amorphous Ti35Al26Si21B18 oxide; ML-DFT (r2SCAN) (remark: a learned potential made the glass); static dielectric constant 9.3
SiZrBOxNy glass (Si:Zr:B = 66:27:7, O:N = 20:80); ML-DFT (r2SCAN) (remark: a learned potential made the glass); static dielectric constant 12.6
AlTiLaMgOxNy glass (Al:Ti:La:Mg = 76:11:7:6, O:N = 83:17); ML-DFT (r2SCAN) (remark: a learned potential made the glass); static dielectric constant 11.9
La0.41In0.33Ga0.26O1.5 glass; ML-DFT (r2SCAN) (remark: a learned potential made the glass); static dielectric constant 18.6
Al27Sb47Te26 glass; ML-DFT (r2SCAN) (remark: a learned potential made the glass); static dielectric constant 24.0
As58Ga15Ge27 glass; ML-DFT (r2SCAN) (remark: a learned potential made the glass); static dielectric constant 18.6
Hf0.58Y0.27Al0.15O1.79 glass; ML-DFT (r2SCAN) (remark: a learned potential made the glass); static dielectric constant 17.8
amorphous Si67La33 oxynitride with 54% N; ML-DFT (r2SCAN) (remark: a learned potential made the glass); static dielectric constant 14.3
Zr0.66Ba0.34O1.66 glass; ML-DFT (r2SCAN) (remark: a learned potential made the glass); static dielectric constant 18.8
Pb0.74La0.13Ti0.13O1.195 glass; ML-DFT (r2SCAN) (remark: a learned potential made the glass); static dielectric constant 20.5
Se36Si37Te27 glass; ML-DFT (r2SCAN) (remark: a learned potential made the glass); static dielectric constant 7.6
Te0.89Ta0.11O2.055 glass; ML-DFT (r2SCAN) (remark: a learned potential made the glass); static dielectric constant 24.4
amorphous Ag16W13Te71; ML-DFT (r2SCAN) (remark: a learned potential made the glass); static dielectric constant 30.7
Ge21In6Se29Te44 glass; ML-DFT (r2SCAN) (remark: a learned potential made the glass); static dielectric constant 18.9
amorphous Zn53Sn30Ga17 oxide; ML-DFT (r2SCAN) (remark: a learned potential made the glass); static dielectric constant 13.9
Si0.52Al0.24B0.17W0.07O1.865 glass; ML-DFT (r2SCAN) (remark: a learned potential made the glass); static dielectric constant 4.58